Calculated results with some random noise added

approximate HSE06 gives the complex formed by titanium incorporated on the zirconium sublattice and a fluorine interstitial defect (Ti_Zr–F_i) in baddeleyite (zirconia) (remark: Ti_Zr–F_i can rearrange into a lower defect) a charge-state transition level (-/2-) under the CBM of 1.29 eV.
approximate HSE06 gives the complex formed by a substitutional selenium impurity and an oxygen interstitial defect (Se_Si–O_i) in diamond cubic silicon (Fd-3m, #227) a charge-state transition level (2+/+) under the CBM of 0.5 eV.
approximate HSE06 predicts that the complex formed by fluorine incorporated on the oxygen sublattice and a gallium monovacancy (F_O–V_Ga) in monoclinic gallium oxide has a charge-state transition level (+/0) under the CBM of 3.28 eV.
approximate HSE06 gives the complex formed by carbon incorporated on the oxygen sublattice and a potassium interstitial defect (C_O–K_i) in α-quartz silica (remark: C_O–K_i(+3) may not be converged; C_O–K_i(+2) may not be converged; the host may rearrange around C_O–K_i(+3)) a charge-state transition level (3+/2+) under the CBM of 6.6 eV.
approximate HSE06 gives the complex formed by carbon incorporated on the boron sublattice and oxygen incorporated on the nitrogen sublattice (C_B–O_N) in BN (boron nitride) (F-43m, #216) a charge-state transition level (0/-) under the CBM of 0.52 eV.
approximate HSE06 predicts that the complex formed by fluorine incorporated on the oxygen sublattice and a hydrogen interstitial defect (F_O–H_i) in Si2N2O (disilicon dinitride oxide) (Cmc21, #36) (remark: the host may rearrange around F_O–H_i(0)) has a charge-state transition level (2+/0) under the CBM of 4.35 eV.
approximate HSE06 gives the complex formed by a hydrogen interstitial defect and a hydrogen interstitial defect (H_i–H_i) in zinc blende aluminum arsenide (remark: at or just beyond a band edge in HSE06) a charge-state transition level (0/2-) under the CBM of -0.14 eV.
approximate HSE06 predicts that Ti on Hf's site in monoclinic HfO2 (P21/c) has a charge-state transition level (0/-) under the CBM of 1.61 eV.
approximate HSE06 predicts that the complex formed by aluminum incorporated on the magnesium sublattice and titanium incorporated on the magnesium sublattice (Al_Mg–Ti_Mg) in rock salt magnesium oxide has a charge-state transition level (3+/2+) under the CBM of 3.75 eV.
approximate HSE06 gives the complex formed by tin incorporated on the gallium sublattice and an arsenic monovacancy (Sn_Ga–V_As) in zinc blende gallium arsenide (F-43m, #216) (remark: Sn_Ga–v_As(-1) can rearrange into a lower defect; Sn_Ga–v_As can rearrange into a lower defect) a charge-state transition level (0/-) under the CBM of 0.77 eV.